| crystal | symmetry | case | theory | isotopically pure κph [W/(m·K)] |
|---|---|---|---|---|
| CuPtMoO6 | Pc | temp. 300 K | ML-r2SCAN | 7.4 |